Surrogate-model predictions

With surrogate r2SCAN+rVV10, we obtain for tetragonal Sn(101) covered by η′-Cu6Sn5(001) an interface separation energy of 1.57 J/m2. With surrogate r2SCAN+rVV10, we obtain for Fm-3m NaCl(100) on F-43m BeTe(100) an interface separation energy of 0.52 J/m2.